Please note that all values here are machine-learned estimates of the indicated method's results, not actual calculations or measurements. Some random noise has been added.

ML-predicted HSE06 predicts the complex binding energy (sum of the two neutral formation energies minus that of the neutral pair) for Pt at an interstitial site immediately neighbouring the Ni-on-Ge substitution in SiGe, ordered as zinc blende (the real alloy is random) to be 1.51 eV.
For the dopant segregation energy of interstitial vanadium sitting between the HfZn2 film and the Si(001) surface (remark: an idealized interface), ML-predicted r2SCAN yields -2.34 eV.
ML-predicted r2SCAN+rVV10 puts the relaxed separation energy per unit area for Nb-ended NbB2(0001) (aluminium diboride structure) covered first with F at 1/2 monolayer coverage and then with Au(111) (remark: this method has passed no lab check, and failed one on pairs that react) at about 1.5 J/m².
For reference, the ML-predicted r2SCAN interfacial segregation energy (energy at the preferred interface site, taking the semiconductor interior as zero) for the Zn_i defect at an interface site in the ZrGe/Si(001) stack (remark: an idealized interface) is -3.2 eV.
For the impurity-modified work of separation for the Cr(110)/rock salt-type MgO(110) junction incorporating 4.0 atoms of B per square nanometre (remark: this method failed a lab check: a work of adhesion's change between two substrates), the ML-predicted r2SCAN+rVV10 value is 2.67 J/m².
The ML-predicted HSE06 prediction for the pair binding energy (energy of the isolated neutral defects minus that of the neutral pair) of SiGe (F-43m) containing an extra O atom between lattice sites and substitutional Zr on the Si site as nearest neighbours is about 1.56 eV.
ML-predicted HSE06 | a single Ni adatom and a single Au adatom side by side in monolayer WS2 | complex binding energy (sum of the two neutral formation energies minus that of the neutral pair) | about 2.4 eV
When a defect pair in SiGe with a single Se atom replacing Ge next to one Ca atom in place of a host Si atom is treated with ML-predicted HSE06, the neutral-pair binding energy is 2.6 eV.
Next is Sb substituting for Si in the interfacial region of amorphous Y0.9Hf0.1O1.55/SiGe3(001) (remark: an idealized interface; a learned potential made the glass), where ML-predicted r2SCAN puts the best-site segregation energy at -0.20 eV.
ML-predicted r2SCAN+rVV10 | the RuAl(110)/ζ-Fe2N-type Mo2C(111) interface with O at 12.2 atoms per nm² (remark: this method has passed no lab check, and failed one on pairs that react) | relaxed separation work (lower of the values for leaving the impurity on the film or on the substrate) | 2.2 J/m²
The entry for a single Y atom replacing Ge immediately neighbouring In at a site normally held by Si in SiGe records the ML-predicted HSE06 defect binding energy (pair and separate parts all uncharged, positive means bound) as about 0.6 eV.
In the case of the Zr_i defect at the ZrGe/SiGe(001) interface (remark: an idealized interface), the dopant segregation energy from ML-predicted r2SCAN is -2.6 eV.
Result for HfSiO4 (I41/amd) with the Pt_i defect sitting right next to Co at an interstitial site, ML-predicted HSE06 level, association energy (energy released on pairing, with all species neutral): 2.1 eV.
The short answer is that the ML-predicted r2SCAN segregation energy per atom (most stable interface position minus a position inside the semiconductor) for a single Al interstitial at the boundary between Ge(001) and a film of La (remark: an idealized interface) is -3.7 eV.
The ML-predicted HSE06 data give the binding energy (separated minus paired, all defects neutral) for a single Au interstitial immediately neighbouring H substituting for Sb in zinc-blende GaSb as about 2.9 eV.
As for the H_i defect at an interface site in the HfSi (FeB type)/Ge(110) stack (remark: an idealized interface), the best-site segregation energy with ML-predicted r2SCAN comes out at about -1.63 eV.
